| crystal | functional | remark | result |
|---|---|---|---|
| interface of KTaO3 with LaScO3, strained to Ba0.5Sr0.5TiO3 (001) | an ML model of a dielectric-dependent hybrid with spin–orbit coupling | this method failed a lab check | Ev(KTaO3) - Ev(LaScO3) -0.2 eV |
| interface of β-In0.25Ga1.75O3 with β-AlIn0.25Ga0.75O3, strained to β-Al0.5Ga1.5O3 (001) | an ML model of a dielectric-dependent hybrid with spin–orbit coupling | this method failed a lab check | Ev(β-In0.25Ga1.75O3) - Ev(β-AlIn0.25Ga0.75O3) 0.2 eV |